# Values estimated by a neural network for materials that may not exist (not calculations)

When the (021) surface of O3 Pd1 Zn1 [C2/m] is calculated with ML-r2SCAN+rVV10, the IP is 6.34 eV.
When F8 Pb1 Ta1 [P2_1/m] is calculated with ML-r2SCAN+rVV10, the hole eff. mass is 6.5 m₀.
We ran ML-r2SCAN and r2SCAN+rVV10 on Cl3 Cs1 Tl2 [Pnma] and found that its static k value is 11.0.
We ran ML-HSE06 + SOC on In0.625Ga0.375As0.6875P0.3125/GaAs1−xSbx (x = 0.8125), (001) orientation, at the in-plane lattice constant of In0.125Al0.875Sb (remark: this method failed a lab check) and found that its hole barrier from In0.625Ga0.375As0.6875P0.3125 into GaAs0.1875Sb0.8125 is -0.40 eV.
We ran ML-r2SCAN with HSE06 band edges on a Mg-for-Cu substitution (Mg_Cu) in Cu1 Ho1 S2 [Pnma] (growth conditions giving the lowest defect formation energy) (remark: further charges may be stable) and found that its ΔHf (EF = E_VBM + Eg/2) is 1.11 eV.
When Cl12 Cu3 Ga3 Mg1 Sr2 [I4mm] is calculated with ML-r2SCAN+rVV10, the hole eff. mass is 5.0 m₀.
When Ga2AsSb(001) covered by LaOs2 is calculated with ML-DFT (r2SCAN), the specific interfacial energy is -1.11 J m-2.
When InP/AlxGa1−xSb (x = 0.8125), (001) orientation, at the in-plane lattice constant of GaSb is calculated with ML-HSE06 + SOC (remark: this method failed a lab check), the electron barrier from InP into Al0.8125Ga0.1875Sb is 0.97 eV.
When an orthorhombic MgB4(101)/cubic InAs(110) stack is calculated with ML-r2SCAN+rVV10 (remark: this method failed a lab check), the work of separation (WoS) is 1.39 J m-2.
When P4/mbm RbAlF4(001) on P63/mmc TlInS2(10-10) is calculated with ML-r2SCAN+rVV10 with HSE06 band edges, the hole barrier from RbAlF4 into TlInS2 is -3.17 eV.
We ran ML-r2SCAN with HSE06 band edges on a S-for-F substitution (S_F) in Cd1 F6 Sn1 [R-3] (remark: further charges may be stable) and found that its ε(0/-1) − Ev is 4.97 eV.
When MgIr2 on Cd2SeTe(001) is calculated with ML-r2SCAN with HSE06 band edges (remark: this method failed a lab check), the n-SBH is -0.08 eV.